Machine-learning estimates, not calculations

cubic GaAs (110) on an orthorhombic RuSb₂ (110) substrate; estimated r2SCAN+rVV10; interface separation energy: 0.74 J m⁻²
tetragonal NbAs (101) on an orthorhombic AlTaO₄ (010) substrate; estimated r2SCAN+rVV10 (remark: this method failed a lab check: work of separation); interface separation energy: 1.15 J m⁻²
bcc Mo (100) on a SnSe (111) [Cmcm] substrate; estimated r2SCAN+rVV10 (remark: this method failed a lab check: work of separation); interface separation energy: 3.12 J m⁻²
cubic CdSe (110) on a monoclinic Cu₂SiSe₃ (010) substrate; estimated r2SCAN+rVV10; interface separation energy: 0.37 J m⁻²
Fm-3m TaC(100) on Cmcm ZrSi(010); estimated r2SCAN+rVV10; interface separation energy: 1.8 J m⁻²
orthorhombic Ru₂Si (010) on a cubic C (110) substrate; estimated r2SCAN+rVV10 (remark: this method failed a lab check: work of separation); interface separation energy: 4.46 J m⁻²
P63/mmc Ru(10-10) on Pnma LaAsTe(001); estimated r2SCAN+rVV10 (remark: this method failed a lab check: work of separation); interface separation energy: 2.27 J m⁻²
pyrite-type PdAs₂ (110) on a tetragonal AgGaS₂ (101) substrate; estimated r2SCAN+rVV10 (remark: this method failed a lab check: work of separation); interface separation energy: 0.91 J m⁻²
tetragonal BaTe₂ (101) on a cubic BaO (100) substrate; estimated r2SCAN+rVV10; interface separation energy: 0.56 J m⁻²
hexagonal HfB₂ (101̄1) on a cubic TmAu (111) substrate; estimated r2SCAN+rVV10; interface separation energy: 2.84 J m⁻²
Pm-3m RuAl(100) on Fm-3m Cu(110); estimated r2SCAN+rVV10; interface separation energy: 4.07 J m⁻²
rock-salt TbAs (100) on a tetragonal AlGaAs₂ (001) [zincblende (100)] substrate; estimated r2SCAN+rVV10 (remark: this method failed a lab check: work of separation); interface separation energy: 1.11 J m⁻²
pyrite-type PdSb₂ (100) on a cubic BaS (100) substrate; estimated r2SCAN+rVV10 (remark: this method failed a lab check: work of separation); interface separation energy: 0.51 J m⁻²
Fm-3m Pt(100) on I41/amd Mo2N(100); estimated r2SCAN+rVV10; interface separation energy: 4.29 J m⁻²
hexagonal Tm (0001) on an orthorhombic BaAg₂ (011) substrate; estimated r2SCAN+rVV10; interface separation energy: 1.66 J m⁻²
orthorhombic Ni₃B (010) on an orthorhombic Bi₂TeO₆ (110) substrate; estimated r2SCAN+rVV10 (remark: this method failed a lab check: work of separation); interface separation energy: 2.85 J m⁻²
body-centered tetragonal In (110) on a cubic LaCd (100) substrate; estimated r2SCAN+rVV10; interface separation energy: 2.01 J m⁻²
fcc Ni (111) on a trigonal AlPO₄ (0001) substrate; estimated r2SCAN+rVV10 (remark: this method failed a lab check: work of separation); interface separation energy: 1.63 J m⁻²
hexagonal Ti₅Si₃ (101̄0) on a tetragonal TmOI (001) substrate; estimated r2SCAN+rVV10 (remark: this method failed a lab check: work of separation); interface separation energy: 0.92 J m⁻²
rock-salt ErAs (100) on a tetragonal Zr₂Ni (211) substrate; estimated r2SCAN+rVV10; interface separation energy: 2.34 J m⁻²
orthorhombic Mo₂C (101) on a fcc Ac (111) substrate; estimated r2SCAN+rVV10; interface separation energy: 3.01 J m⁻²
Sn (100) deposited on Si₂N₂O (010) (sinoite structure); estimated r2SCAN+rVV10 (remark: this method failed its lab check); work of interfacial separation per unit area: 1.12 J m⁻²
Pbam PbZrO3(001) on Cmcm Sr3Sn2O7(100); estimated r2SCAN+rVV10; interface separation energy: 2.77 J m⁻²
orthorhombic PtGe (101) on an orthorhombic RbO (011) substrate; estimated r2SCAN+rVV10 (remark: this method failed a lab check: work of separation); interface separation energy: 0.57 J m⁻²